Machine-learning estimates for possibly hypothetical materials:

When C12H22O2 in P21 is calculated with ML-HSE, the electronic dielectric constant is 2.41.

We ran ML-r2SCAN and r2SCAN+rVV10 on Na3GeSe3 in P21/c, No. 14 and found that its electronic dielectric constant is 4.75.

When MgP2 in P41, No. 76 is calculated with ML-r²SCAN, the electronic dielectric constant is 6.86.

When LiIn5O8 in F-43m, No. 216 is calculated with ML-r²SCAN, the clamped-ion permittivity ε∞ computed with the r2SCAN functional is 4.04.

When BiAlF6 in R-3, No. 148 is calculated with ML-r2SCAN+U and HSE06, the electronic dielectric constant is 2.34.

We ran ML-HSE on La4Hf2MgO11 in P21/c and found that its electronic dielectric constant is 4.13.

When AgTiO2F in Ima2, No. 46 is calculated with ML-r²SCAN, the clamped-ion permittivity ε∞ computed with the r2SCAN functional is 5.58.

When NdAgTe2 in P-421m is calculated with ML-r2SCAN and r2SCAN+rVV10, the electronic dielectric constant is 9.9.

When MoAsTe in P213, No. 198 is calculated with ML-HSE, the electronic dielectric constant is 18.4.

When Zn2SnSiP4 in I-4, No. 82 is calculated with ML-HSE, the electronic dielectric constant is 9.4.

We ran ML-r2SCAN and HSE06 on CdSe (cadmium(II) selenide) in P63mc, No. 186 and found that its electronic dielectric constant is 5.99.

We ran ML-r²SCAN on LiBe2AlSe4 in I-4, No. 82 and found that its clamped-ion permittivity ε∞ computed with the r2SCAN functional is 5.24.

We ran ML-HSE on K3AtBr2 in P-3m1, No. 164 and found that its electronic dielectric constant is 2.71.

When MnInGaAlO6 in P3m1, No. 156 is calculated with ML-HSE, the electronic dielectric constant is 4.09.

We ran ML-r²SCAN on C22H22CuN8O4 in P-1, No. 2 and found that its clamped-ion permittivity ε∞ computed with the r2SCAN functional is 2.94.

We ran ML-r²SCAN on Ag2ZnGeSe4 in Pc, No. 7 and found that its clamped-ion permittivity ε∞ computed with the r2SCAN functional is 7.97.